Machine-learning estimates, not calculations

| Crystal | Symmetry | System | Method | Remark | Result |
|---|---|---|---|---|---|
| HfSiO4 | I41/amd | V_Hf defect next to the Si vacancy | estimated HSE06 | shallow levels aren't counted | distance of the +2/+1 level below the conduction band 6.64 eV |
| rutile TiO2 | P42/mnm | nearest-neighbor pair of zirconium substituting for titanium and an arsenic atom occupying an oxygen site | estimated HSE06 | shallow levels aren't counted | ε(+7/+5) measured down from the conduction band edge 2.33 eV |
| InGaZnO4 | P2/m | nearest-neighbour configuration of the Mg_Ga substitutional defect and a single N interstitial, an ordered alloy | surrogate HSE06 | shallow levels aren't counted | +2/+1 transition level relative to the CBM (downward) 2.44 eV |
| silicon | - | complex of a Co interstitial and a Li interstitial | ML-HSE06 | shallow levels aren't counted | +2/+1 thermodynamic level below the CBM 0.46 eV |
| rutile GeO2 | P42/mnm | one Co atom in an interstitial position next to substitutional F on the O site | ML-HSE06 | shallow levels aren't counted | E_C − ε(+2/0) 0.19 eV |
| diamond (C) | - | interstitial Cr next to interstitial H | ML-HSE06 | shallow levels aren't counted | transition level below conduction band (+1/0) 1.85 eV |
| baddeleyite (ZrO2) | - | complex of an interstitial Fe atom and Be substituting for Zr at nearest-neighbour separation | ML-estimated HSE06 | shallow levels aren't counted | E_C − ε(+3/+1) 4.48 eV |
| 4H-SiC | - | C_i-Cu_i complex | surrogate HSE06 | shallow levels aren't counted | depth of the +1/0 level below the CBM 1.47 eV |
| ceria (CeO2) | Fm-3m | Cl on O's site next to La on Ce's site | ML-HSE06 | shallow levels aren't counted | ε(+2/0) measured down from the conduction band edge 2.76 eV |
| cuprite Cu2O | - | Li on Cu's site next to Sc on Cu's site | surrogate HSE06 | shallow levels aren't counted | ε(+1/0) measured down from the conduction band edge 0.37 eV |
| C-type Y2O3 | - | Zn substituting for Y paired with one Cu atom in place of a host Y atom at nearest-neighbour distance | ML-predicted HSE06 | shallow levels aren't counted | CBM-referenced depth of ε(+1/0) 4.73 eV |
| 2H-WS2 | P63/mmc | gallium in place of one tungsten atom next to gallium replacing a tungsten atom | ML-estimated HSE06 | shallow levels aren't counted | charge transition level (-2/-3) below the conduction band minimum 0.48 eV |
| bixbyite In2O3 | - | one Na atom in place of a host In atom next to the Ni_i defect | ML-predicted HSE06 | shallow levels aren't counted | transition level below conduction band (+1/0) 2.23 eV |
| β-Si3N4 | - | substitutional As on the N site paired with one Y atom in place of a host Si atom at nearest-neighbour distance | surrogate HSE06 | shallow levels aren't counted | transition level below conduction band (+1/0) 4.09 eV |
| rhombohedral LaAlO3 | R-3c | one W atom in place of a host La atom with the Ge_La substitutional defect as its nearest neighbour | ML-estimated HSE06 | shallow levels aren't counted | ε(-2/-4) measured down from the conduction band edge 0.42 eV |
| wurtzite AlN | P63mc | extra H atom between lattice sites immediately neighbouring the Fe_Al substitutional defect | ML-estimated HSE06 | shallow levels aren't counted | +1/0 thermodynamic level below the CBM 3.62 eV |